Within ML-r²SCAN+rVV10, SbZr (Fm-3m) is found to have a real part of the dielectric constant at a wavelength of 633 nm of 5.7.
Au14Fr10Np10O21 (P1) (at 300 K) was studied in ML-r²SCAN, where its mode-heat-capacity-weighted average anharmonic linewidth as a percentage of frequency equals 5.26.
Within ML-r²SCAN, Ti2Ir2Al (P4/mbm) is found to have an imaginary part of the interband dielectric function at 5 eV of 12.7.
Within ML-r²SCAN, Cu4La5Rh (P4/mmm) is found to have an absorptive part ε_2 of the interband dielectric function averaged from 800 to 2500 nm of 25.8.
Al8Cu5La4 (P4mm) was studied in ML-r²SCAN, where its ħω of the lowest plasmon equals 13.3 eV.
Co6HfLa2Pt3 (P-6m2) was studied in ML-r²SCAN, where its transverse acoustic velocity equals 1.93 km s⁻¹.
IrNi4Pt5 (P4/mmm) was studied in ML-r²SCAN, where its estimated band gap including spin-orbit coupling equals 0.00 eV.
Within ML-r²SCAN, Rb2MoO4 (Pnma) is found to have a total infrared intensity of 2385 km/mol.
CrRbS4Sn (Pm) (at 300 K) was studied in ML-r²SCAN, where its lattice thermal diffusivity equals 2.23 mm²/s.
O9P2Zn4 (P1) was studied in ML-r²SCAN shifted to the HSE06 gap, where its Abbe number V_d equals 60.5.
Y2GeO5 (C2/c) was studied in ML-r²SCAN, where its energy of cohesion equals 6.47 eV/atom.
Within ML-r²SCAN, Ge3Ir4NiY2 (P-4m2) is found to have a ħω_p (max) of 3.10 eV.